Estimates from a network trained on simulations for known or invented materials:

Sc3Pd2 (P4/mbm) was studied in ML-r2SCAN, where its ΔEf with SOC equals -0.7 eV/atom.